Estimated by a model fitted to DFT

rutile tin(IV) oxide, B$_{Sn}$-Ni$_{i}$ associate
functional: ML-HSE06 hybrid DFT
association energy for E$_{F}$ at midgap (> 0 is attractive): 2.28 eV

quartz (silicon(IV) oxide) (space group P3$_{2}$21, no. 154), Te$_{O}$-Cu$_{i}$ associate
functional: surrogate HSE06 hybrid DFT
association energy for E$_{F}$ at midgap (> 0 is attractive): 0.77 eV

bixbyite indium sesquioxide (space group Ia$\bar{3}$, no. 206), Ga$_{In}$-Co$_{i}$ associate
functional: ML-predicted HSE06 hybrid DFT
association energy for (Ga$_{In}$–Co$_{i}$)$^{+}$ formed from Ga$_{In}^{0}$ + Co$_{i}^{+}$ (> 0 is attractive): 0.29 eV

alpha-aluminium oxide (space group R$\bar{3}$c, no. 167), Va$_{Al}$-O$_{i}$ associate
functional: surrogate HSE06 hybrid DFT
association energy for E$_{F}$ at midgap (> 0 is attractive): 0.81 eV